Machine-learning estimates, not calculations

[surrogate HSE06] baddeleyite-type HfO2, single La atom replacing Hf as a nearest neighbour of Si substituting for O: binding energy (positive if they attract) (Fermi level at mid-gap) = 1.33 eV
[ML-estimated HSE06] 4H-SiC (space group P63mc), nearest-neighbour pair of N at an interstitial site and Sb substituting for Si: binding energy at E_F = the valence band's top = -0.87 eV